Surrogate-model predictions

anatase TiO2 (space group I41/amd), Mg on Ti's site next to Sr on Ti's site | ML-estimated hybrid DFT (HSE06) | E_b (positive = bound) for neutral defects 0.91 eV
HZO (space group #7), (As_{Hf} + Va_{Hf}) complex, long-range-ordered alloy | ML-hybrid DFT (HSE06) | E_b (positive = bound) for E_F at the CBM -1.01 eV
silicon, (Be_{Si} + P_{Si}) complex | ML-predicted hybrid DFT (HSE06) | E_b (positive = bound) for E_F at the VBM 1.13 eV
diamond (carbon), (Cl_{C} + Ge_{C}) complex | surrogate hybrid DFT (HSE06) | E_b (positive = bound) for (Cl_{C}-Ge_{C})[0] from Cl_{C}[0] + Ge_{C}[0] 0.55 eV
wurtzite AlN (space group P63mc), Ta on Al's site next to a vacancy of Al | ML-hybrid DFT (HSE06) | E_b (positive = bound) for (Ta_{Al}-Va_{Al})[0] from Ta_{Al}[2+] + Va_{Al}[2-] 2.82 eV
BN (space group F-43m), I on N's site next to Na on B's site | ML-predicted hybrid DFT (HSE06) | E_b (positive = bound) for (I_{N}-Na_{B})[0] from I_{N}[2+] + Na_{B}[2-] 3.47 eV
wurtzite GaN (space group P63mc), Hf on Ga's site next to interstitial F | surrogate hybrid DFT (HSE06) (remark: shallow levels aren't counted) | (2+/+) thermodynamic transition level above the valence band edge 0.21 eV
gallium phosphide, (Lu_{Ga} + N_{P}) complex | ML-predicted hybrid DFT (HSE06) | E_b (positive = bound) for (Lu_{Ga}-N_{P})[0] from Lu_{Ga}[0] + N_{P}[0] 0.54 eV
2H-tungsten disulfide, (O_{S} + Zr_{W}) complex | estimated hybrid DFT (HSE06) (remark: shallow levels aren't counted) | (0/-) thermodynamic transition level above the valence band edge 0.25 eV
ZnTe, F interstitial neighboring substitutional K on the Zn site | ML-estimated hybrid DFT (HSE06) | E_b (positive = bound) for (K_{Zn}-F_{i})[-] from K_{Zn}[-] + F_{i}[0] 0.45 eV
monoclinic hafnium oxide (space group #14), interstitial In (In_{i}) diffusion, 1+ charge state | estimated DFT (r2SCAN) | migration barrier 2.37 eV
quartz-type germanium dioxide, (Ga_{Ge} + Na_{i}) complex | estimated hybrid DFT (HSE06) (remark: shallow levels aren't counted) | (+/0) thermodynamic transition level above the valence band edge 0.66 eV
sapphire (alumina), (Lu_{Al} + Zn_{Al}) complex | ML-estimated hybrid DFT (HSE06) | E_b (positive = bound) for E_F at the VBM 0.04 eV
zircon-type ZrSiO4 (space group #141), interstitial Sc (Sc_{i}) diffusion, 3+ charge state | ML-predicted DFT (r2SCAN) | migration barrier 0.57 eV
tetragonal tin monoxide (space group #129), interstitial Ta (Ta_{i}) diffusion, 1+ charge state | surrogate DFT (r2SCAN) | migration barrier 1 eV
4H-silicon carbide, (Co_{Si} + Si_{C}) complex | ML-estimated hybrid DFT (HSE06) (remark: shallow levels aren't counted) | (0/-) thermodynamic transition level above the valence band edge 1.52 eV